compound	space group	system	functional	remark	result
La2TiPt4Ge3	No. 115	-	ML-r2SCAN	-	predicted VBM–CBM gap 0.00 eV
NaYF4 (sodium yttrium tetrafluoride)	No. 15	antisite yttrium on the sodium sublattice (Y_Na)	ML-r²SCAN with HSE06 band edges	further charges may be stable	(+1/0) level relative to the valence band maximum 7.75 eV
GdTaGe	P4/nmm	-	ML-r2SCAN	-	modulus of rigidity (G) 57 GPa
Fe (110) contact to single-layer SnSe2	-	-	ML-r²SCAN+rVV10	-	energy per unit area to separate the interface into unrelaxed slabs 5.06 J m⁻²
NaMgF3 (101) on KZnF3 (100), coincidence cell 2	-	-	ML-r²SCAN+rVV10	this method failed a lab check	W_sep 1.20 J m⁻²
CrSi2S4	No. 12	-	ML-HSE06	-	predicted VBM–CBM gap 0.92 eV
Br in Ta at 550 K	-	-	ML-r2SCAN	-	free energy of solute segregation to grain boundaries -1.57 eV
K2Zn3(SeO3)4	No. 15	-	ML-r2SCAN	-	effective mass of holes 8.9 m_e